Output of a DFT surrogate for possibly hypothetical materials (not first-principles results)

1. Ca2CoFeO5 (Cmc21): ML-r2SCAN+U bulk modulus B 117 GPa
2. PbZrxSn1−xO3 (x = 0.25)/YInO3 heterostructure (substrate: K0.5Ag0.5TaO3(001)): an ML model of a dielectric-dependent hybrid + SOC (remark: this method failed a lab check) valence-band edge of PbZr0.25Sn0.75O3 above that of YInO3 0.43 eV
3. Ga3NaP4Sn (P3m1), Mg_Ga center, at the allowed chemical potentials that minimize its formation energy: ML-r2SCAN with HSE06 band edges (remark: further charges may be stable) formation energy with the Fermi level at midgap 0.29 eV
4. amorphous Mg34S9Si7Se31Te19: ML-r2SCAN+D3 (remark: a learned potential made the glass) ΔE_f -0.88 eV per atom
5. Co5O12Te3 (P3): ML-r2SCAN+U+rVV10 modulus of elasticity in shear 29.1 GPa
6. Tb2O3/1L MoS2: ML-r2SCAN with hybrid band edges (remark: a learned potential made the glass; this method failed a lab check; 4f levels left out) conduction band offset (Tb2O3 minus MoS2) 3.25 eV
7. melt-quenched amorphous zinc-antimony-tellurium (7 at.% Zn, 73 at.% Sb and 20 at.% Te): ML-r2SCAN+rVV10 (remark: a learned potential made the glass) energy of formation 0.06 eV per atom
8. Al4As3P (Pmm2), Te_As center: ML-DFT-HSE06 (remark: further charges may be stable) ε(+/0) − E_v 1.95 eV
9. S8Sc4Y3 (C2/m): ML-DFT-r2SCAN modulus of elasticity in shear 57 GPa
10. amorphous Fe49Bi30La21 oxide: ML-r2SCAN with HSE06's shift (remark: a learned potential made the glass; this method failed a lab check) estimated optical band gap (Tauc) 3.52 eV
11. Lu3Mo2Nb3O17Si (C2/c): ML-DFT-r2SCAN (remark: without LO-TO splitting) highest Γ-point phonon frequency 900 1/cm
12. Lu9Zn2H7S7O40 (P4mm): ML-r2SCAN and HSE06 static k value 8.3
13. Ag(100)/1L WSSe (Se side down): ML-r2SCAN+rVV10 with HSE06 band edges (remark: this method failed a lab check) φ_Bn 0.76 eV
14. HfNa2S3 (C2/m): ML-DFT-r2SCAN formation energy -1.74 eV per atom
15. amorphous cobalt-titanium-boron (65 at.% Co, 17 at.% Ti and 18 at.% B): ML-DFT-r2SCAN (remark: a learned potential made the glass; the modulus is about 15% above a fully relaxed glass's) elastic modulus (E) 175 GPa
16. cubic Mo2O8Zr (P2_13): ML-DFT-r2SCAN (remark: without LO-TO splitting) highest Γ-point phonon frequency 1032 1/cm
17. amorphous C94N6 at 2.799 g/cm³: ML-r2SCAN+rVV10 (remark: a learned potential made the glass) energy of formation 0.54 eV per atom
18. O12TeWZn6 (R-3m), at 300 kelvin: ML-DFT-r2SCAN phonon thermal conductivity of the isotopically pure crystal 2.32 W/m·K
19. fcc Cu(100)/rhombohedral InGaZnO4(11-20) stack: ML-r2SCAN+rVV10 with HSE06 band edges (remark: this method failed a lab check) φ_Bn 0.32 eV
20. Ba3GeHf2Mn6N10 (Cmmm), (111) surface plane, from the bulk band edges: ML-DFT-HSE06 ionisation energy 3.34 eV
21. SbSn3Zr3 (I4/mmm): ML-DFT-r2SCAN estimated band gap 0.00 eV
22. BiLi3Ni2O6 (Fddd): ML-r2SCAN+U formation energy -1.57 eV per atom
23. amorphous Au59Si21Sr20 oxide: an ML model of a learned potential mass density ρ_m 4.65 g cm⁻³
24. VAu2 on AlP(110): ML-r2SCAN with HSE06 band edges (remark: this method failed a lab check) φ_Bn 0.91 eV
25. Al0.6Ta0.4O1.9/InP: ML-r2SCAN with hybrid band edges (remark: a learned potential made the glass; this method failed a lab check) conduction band offset (Al0.6Ta0.4O1.9 minus InP) 2.50 eV
26. Fm-3m LaMg3(100) on P3221 SiO2(10-10): ML-r2SCAN+rVV10 (remark: this method failed a lab check) work of separation W_sep 2.92 J/m²
27. CsF6Ta (R-3): ML-DFT-HSE06 optical dielectric constant 2.04
28. O2Pr2Se (P-3m1), (10-10) surface plane: an ML model of the study of adsorption in HSE06+D4 (starting from r2SCAN's structures) energy change on fluorine adsorption using the HSE06 hybrid functional with Grimme's D4 dispersion -0.19 eV
29. α-Ga2O3(11-20)–Co2Si interface: ML-DFT-r2SCAN interfacial energy 1.05 J/m²
30. amorphous Cu59Sc27Tb9Al5 oxide: ML-DFT-r2SCAN (remark: a learned potential made the glass) ΔE_f -2.39 eV per atom
31. melt-quenched amorphous La18.1Al13.1Si7.3O61.5: ML-DFT-r2SCAN (remark: a learned potential made the glass) estimated energy gap including band tails 4.28 eV
32. orthorhombic Gd3GaO6(110)/γ-Bi2WO6(110) heterostructure: ML-r2SCAN+rVV10 with HSE06 band edges (remark: 4f levels left out) valence-band edge of Gd3GaO6 above that of Bi2WO6 0.06 eV